# Surrogate-model predictions for materials that may not exist

ML-hybrid DFT (HSE06) predicts that AcCrO4 in I41/amd has a refractive index anisotropy (Δn) of 0.143.
ML-DFT (r2SCAN) gives NaInSi in F-43m a refractive index anisotropy (Δn) of 0.003.
ML-HSE06, of the electrons alone, at long wavelengths predicts that tribarium tungstate in R3, #146 has a refractive index anisotropy (Δn) of 0.019.
ML-r2SCAN, of the electrons alone, at long wavelengths gives gallium scandium oxide (GaScO3) in P63cm, #185 a refractive index anisotropy (Δn) of 0.020.
ML-HSE06, of the electrons alone, at long wavelengths predicts that BErGaAlO6 in P-1, #2 has a refractive index anisotropy (Δn) of 0.036.
ML-HSE06, of the electrons alone, at long wavelengths predicts that rubidium sodium gadolinium fluoride (Rb2NaGdF6) in P21/c, #14 has a refractive index anisotropy (Δn) of 0.005.
ML-hybrid DFT (HSE06) predicts that KLiEuTaO5 in P4/nmm, #129 has a refractive index anisotropy (Δn) of 0.042.
ML-r2SCAN and r2SCAN+rVV10 gives hafnium thorium sulfide (Hf2ThS6) in P21/c, #14 a refractive index anisotropy (Δn) of 0.112.
ML-hybrid DFT (HSE06) gives SrCa2(PO4)2 in R-3, #148 a refractive index anisotropy (Δn) of 0.008.
ML-r2SCAN+U, of the electrons alone, at long wavelengths predicts that Sr10Mg2B2OsTa2W3O30 in Immm, #71 has a refractive index anisotropy (Δn) of 0.360.
ML-r2SCANh, of the electrons alone, at long wavelengths gives SrCd3O4 in Cmmm a refractive index anisotropy (Δn) of 0.008.
ML-r2SCAN, of the electrons alone, at long wavelengths gives In6Ge6S7O14 in P21, #4 a refractive index anisotropy (Δn) of 0.052.
ML-DFT (r2SCAN) gives TiSn3O8 in Immm a refractive index anisotropy (Δn) of 0.157.
ML-hybrid DFT (HSE06) predicts that Ba(SbF6)(BF4) in Pnma, #62 has a refractive index anisotropy (Δn) of 0.009.
ML-r2SCAN+U and HSE06 predicts that CaCoP2O7 in P-1, #2 has a refractive index anisotropy (Δn) of 0.034.
ML-hybrid DFT (HSE06) predicts that ErYO2(SeO4) in P21/c, #14 has a refractive index anisotropy (Δn) of 0.043.
ML-HSE06, on the structure from r2SCAN+U, of the electrons alone, at long wavelengths predicts that Cu2ZnSiO5 in P21/m, #11 has a refractive index anisotropy (Δn) of 0.127.
ML-DFT (r2SCAN) predicts that potassium tin oxide (KSnO2) in P21/c, #14 has a refractive index anisotropy (Δn) of 0.111.
ML-r2SCAN+U and PBEsol+U gives rhodium gold sulfide (RhAu3S6) in P-1, #2 a refractive index anisotropy (Δn) of 1.272.
ML-hybrid DFT (HSE06) gives strontium yttrium oxide (Sr9Y2O12) in P-3m1, #164 a refractive index anisotropy (Δn) of 0.004.
ML-hybrid DFT (HSE06) gives Sm(SO3)Br in Pnma, #62 a refractive index anisotropy (Δn) of 0.088.
ML-DFT (r2SCAN) gives Li7Pr7Ti2TeO20 in P-1, #2 a refractive index anisotropy (Δn) of 0.089.
ML-r2SCAN, of the electrons alone, at long wavelengths gives Ba2Li7H3Cl8 in P-1 a refractive index anisotropy (Δn) of 0.017.
ML-DFT (r2SCAN) gives NaSr2LaCuH10 in P41212 a refractive index anisotropy (Δn) of 0.025.